CaNbSb3Au4 (space group P-3m1, No. 164); ML-r2SCAN; Poisson ratio 0.384
orthorhombic Hf<sub>2</sub>FeSn (space group Ama2, orthorhombic); ML-r2SCAN; Poisson ratio 0.310
Cr9In4Fe2O36 (space group P1); ML-r2SCAN+U; Poisson ratio 0.231
Y2MoO5 (space group P-1); ML-r2SCAN; Poisson ratio 0.299
trigonal RaSrMg<sub>2</sub>V<sub>10</sub>O<sub>24</sub> (space group P3<sub>2</sub>21, trigonal); ML-r2SCAN+U; Poisson ratio 0.287
cubic LaPdSn (space group P2<sub>1</sub>3, cubic); ML-r2SCAN; Poisson ratio 0.394
tetragonal SrPt<sub>7</sub>Si<sub>2</sub> (space group I4/mmm, tetragonal); ML-r2SCAN; Poisson ratio 0.363
monoclinic AgEuP<sub>4</sub>O<sub>12</sub> (space group C2/c, monoclinic); ML-r2SCAN; Poisson ratio 0.282
orthorhombic MgYCrS<sub>4</sub> (space group Imma, orthorhombic); ML-r2SCAN; Poisson ratio 0.325
Pd5Pb3Sb (space group P63/mcm); ML-r2SCAN; Poisson ratio 0.393
Ag3SbSe2S2 (space group P-6m2); ML-r2SCAN; Poisson ratio 0.403
Cu3Sb(PO4)4 (space group Pm); ML-r2SCAN; Poisson ratio 0.179
WAl3 (space group C2/m); ML-r2SCAN; Poisson ratio 0.211
tetragonal Ti<sub>2</sub>FeGaSb<sub>2</sub> (space group I-42d, tetragonal); ML-r2SCAN; Poisson ratio 0.267
orthorhombic ordered Fr<sub>2</sub>Se<sub>1.5</sub>S<sub>1.5</sub> (space group Cmc2<sub>1</sub>, orthorhombic); ML-r2SCAN+rVV10; Poisson ratio 0.302
tetragonal Lu<sub>5</sub>GeLa<sub>2</sub> (space group I4/mcm, tetragonal); ML-r2SCAN; Poisson ratio 0.247